Estimates from a network trained on simulations for known or invented materials (not simulated directly):

We ran ML-HSE on amorphous Al<sub>0.7</sub>Ta<sub>0.27</sub>Si<sub>0.03</sub>O<sub>1.78</sub> (remark: a learned potential made the glass) and found that its estimated band gap including tail states is 5.05 eV.

When crystalline Au3Ta on amorphous Al2O3 with 4.5 O/nm² between them is calculated with ML-r²SCAN (remark: a learned potential made the glass; this method failed a lab check), the EWF is 5.32 eV.

When PdGa on AlN(000-1) is calculated with ML-r2SCAN with HSE06 band edges (remark: this method failed a lab check), the φ<sub>Bn</sub> is 3.17 eV.

We ran ML-r2SCAN+rVV10 on VAlTiAt<sub>8</sub> in P-3m1 and found that its m<sub>e</sub>* is 3.1 m0.